Output of a DFT surrogate for known or invented materials:

Ir(001)/KMgF₃(110) interface by ML-r2SCAN+rVV10 with HSE06 band edges → n-SBH 4.10 eV
Sn(100)/Y₂Si₂O₇(110) interface by ML-r2SCAN+rVV10 with HSE06 band edges → n-SBH 2.50 eV
Co(0001)/CaWO₄(001) interface by ML-r2SCAN+rVV10 with HSE06 band edges → n-SBH 1.36 eV
Ni(111)/MgTiO₃(101̄4) interface by ML-r2SCAN+rVV10 with HSE06 band edges → n-SBH 1.27 eV
Hf(0001)/AlF₃(101̄0) interface by ML-r2SCAN+rVV10 with HSE06 band edges → n-SBH 3.18 eV
Ir(001)/KCl(001) interface by ML-r2SCAN+rVV10 with HSE06 band edges → n-SBH 3.19 eV
Ir(111)/Ca-terminated CaSnO₃(010) interface by ML-r2SCAN+rVV10 with HSE06 band edges → n-SBH 1.00 eV
Na(110)/4H-structured SiC(112̄0) interface by ML-r2SCAN+rVV10 with HSE06 band edges → n-SBH 1.49 eV
Rh(001)/Li₃PO₄(110) interface by ML-r2SCAN+rVV10 with HSE06 band edges → n-SBH 4.75 eV
Sb(0001) on ScPO4(100) (zircon structure) by ML-r2SCAN+rVV10 with HSE06 band edges → n-SBH 2.07 eV
Re(0001)/NaF(001) interface by ML-r2SCAN+rVV10 with HSE06 band edges → n-SBH 4.17 eV
Al₃Sc(111)/4H-structured SiC(112̄0) interface by ML-r2SCAN+rVV10 with HSE06 band edges → n-SBH 1.42 eV
Pt3Sn(111) on MgF2(100) (rutile structure) by ML-r2SCAN+rVV10 with HSE06 band edges → n-SBH 3.07 eV
Rh(001)/Hf-terminated SrHfO₃(101) interface by ML-r2SCAN+rVV10 with HSE06 band edges → n-SBH 3.04 eV
Cu3Au(111) on La2O3(0001) (A-type sesquioxide structure) by ML-r2SCAN+rVV10 with HSE06 band edges → n-SBH 2.50 eV
La(001)/KTaO₃(110) interface by ML-r2SCAN+rVV10 with HSE06 band edges → n-SBH -0.44 eV